Estimates from a network trained on simulations for real and hypothetical materials

* rhombohedral CuCdF6 (space group R-3, rhombohedral): ML-r2SCAN+U and HSE06 electronic contribution to the dielectric constant 3.88
* orthorhombic BaAuGaSe3 (space group C2221, orthorhombic): ML-DFT-r2SCAN high-frequency dielectric constant ε∞ (r2SCAN) 6.79
* orthorhombic Ca9Mg3As2N6 (space group Pbcn, orthorhombic): ML-DFT-r2SCAN high-frequency dielectric constant ε∞ (r2SCAN) 6.49
* cubic Y2MnS4 (space group Fd-3m, cubic): ML-r2SCAN and r2SCAN+rVV10 electronic contribution to the dielectric constant 5.50
* monoclinic Ag2CdSiSSe3 (space group Cm, monoclinic): ML-r2SCAN and r2SCAN+rVV10 electronic contribution to the dielectric constant 6.84
* monoclinic ordered Mg0.5Zn0.5VFeO5 (space group C2/c, monoclinic): ML-HSE06, on the structure from r2SCAN+U electronic contribution to the dielectric constant 4.32
* orthorhombic potassium ferrite (space group Cmcm, orthorhombic): ML-DFT-r2SCAN high-frequency dielectric constant ε∞ (r2SCAN) 3.59
* BeS (space group P3m1): ML-DFT-HSE06 electronic contribution to the dielectric constant 4.85
* rhombohedral K4VF6 (space group R-3c, rhombohedral): ML-r2SCAN+U and HSE06 electronic contribution to the dielectric constant 2.00
* trigonal KRbVAgTe4 (space group P3m1, trigonal): ML-DFT-r2SCAN high-frequency dielectric constant ε∞ (r2SCAN) 7.31
* Ac3UO6Cl3 (space group P63/m): ML-DFT-r2SCAN electronic contribution to the dielectric constant 4.20
* rhombohedral Li4BeAs2 (space group R-3m, rhombohedral): ML-r2SCAN and r2SCAN+rVV10 electronic contribution to the dielectric constant 6.47